Estimated by a model fitted to DFT

Compound & Method & W_sep [J m⁻²] \\
\hline
orthorhombic copper diselenide (001) on hexagonal palladium silicide (101̄0) & ML-estimated r2SCAN+rVV10 & 1.9 \\
trigonal Ge₂As₂Te₅(0001) on silica(100) (P4₁2₁2) & ML-estimated r2SCAN+rVV10 & 0.8 \\